Estimated by a model fitted to DFT

When tetragonal Zr3Te(100) on top of cubic LaS(100) is calculated with ML-estimated r²SCAN+rVV10, the work of separation is 1.8 J/m².
We ran ML-estimated r²SCAN+rVV10 on C2/c BiO2(11-1) on I-4 BPO4(100) and found that its work of separation is 0.2 J/m².
When C2/m TaAs2(10-1) on P-3m1 HfTe2(0001) is calculated with ML-estimated r²SCAN+rVV10, the work of separation is 0.3 J/m².
We ran ML-estimated r²SCAN+rVV10 on Cmcm YSi(010) on P4/mbm Mo3B2(100) and found that its work of separation is 2.8 J/m².
When rhombohedral BaTiO3(11-20) on top of hexagonal GaN(11-20) is calculated with ML-estimated r²SCAN+rVV10, the work of separation is 1.1 J/m².
When Ni(001) in contact with orthorhombic perovskite-type LaInO3(001) is calculated with ML-estimated r²SCAN+rVV10 (remark: this method failed a lab check: a work of adhesion's change between two substrates), the work of separation is 2.1 J/m².
We ran ML-estimated r²SCAN+rVV10 on fluorite-type PtIn2(111) on top of orthorhombic TlI(001) (remark: this method failed a lab check: work of separation) and found that its work of separation is 0.5 J/m².
We ran ML-estimated r²SCAN+rVV10 on R-3m Bi2Te2Se(0001) on P63/mmc MoS2(0001) and found that its work of separation is 0.3 J/m².
When WC-type ZrTe(10-10) on top of fcc Pt(111) is calculated with ML-estimated r²SCAN+rVV10, the work of separation is 1.8 J/m².
We ran ML-estimated r²SCAN+rVV10 on NaCl-type TbTe(100) on top of hexagonal CdS(11-20) (remark: this method failed a lab check: work of separation) and found that its work of separation is 0.7 J/m².
When tetragonal VNi3(001) on top of trigonal Sc2C(10-10) is calculated with ML-estimated r²SCAN+rVV10, the work of separation is 3.1 J/m².
When P63/mmc Ti2GaN(0001) on Fm-3m SrF2(111) is calculated with ML-estimated r²SCAN+rVV10 (remark: this method failed a lab check: work of separation), the work of separation is 0.6 J/m².
When Fm-3m HfB12(111) on P-3c1 Mg4Nb2O9(0001) is calculated with ML-estimated r²SCAN+rVV10 (remark: this method failed a lab check: work of separation), the work of separation is 1.1 J/m².
When P63/mmc MoS2(0001) on R-3m CuGaO2(01-12) is calculated with ML-estimated r²SCAN+rVV10, the work of separation is 0.4 J/m².
When orthorhombic Ag3Sn(100) on top of rhombohedral Ba3Nb2O8(0001) is calculated with ML-estimated r²SCAN+rVV10 (remark: this method failed a lab check: work of separation), the work of separation is 0.5 J/m².
When cubic NbN(100) on top of B2 VTc(111) is calculated with ML-estimated r²SCAN+rVV10, the work of separation is 3.1 J/m².
We ran ML-estimated r²SCAN+rVV10 on Pm-3m PrMg(110) on P4/mmm MnPt(101) and found that its work of separation is 2.8 J/m².
When R-3m PtCoO2(01-12) on Fm-3m CoSi2(110) is calculated with ML-estimated r²SCAN+rVV10, the work of separation is 2.7 J/m².
We ran ML-estimated r²SCAN+rVV10 on P63/mmc Nb2AlC(10-10) on I-42d AgAlTe2(101) (remark: this method failed a lab check: work of separation) and found that its work of separation is 1 J/m².
When trigonal Ta2C(0001) on top of cubic MgPd(100) is calculated with ML-estimated r²SCAN+rVV10, the work of separation is 4.1 J/m².
When Pt(001) in contact with CuAl2-type Ta2Si(112) is calculated with ML-estimated r²SCAN+rVV10 (remark: this method has passed no lab check, and failed one on pairs that react), the work of separation is 5.1 J/m².
We ran ML-estimated r²SCAN+rVV10 on ε-GaSe(0001) on top of rhombohedral ScCl3(0001) and found that its work of separation is 0.2 J/m².
We ran ML-estimated r²SCAN+rVV10 on orthorhombic BaI2(001) on top of rhombohedral Ba3Nb2O8(0001) and found that its work of separation is 0.6 J/m².
When cubic ScPt3(100) on top of cubic Cu3NbSe4(100) is calculated with ML-estimated r²SCAN+rVV10 (remark: this method failed a lab check: work of separation), the work of separation is 1.7 J/m².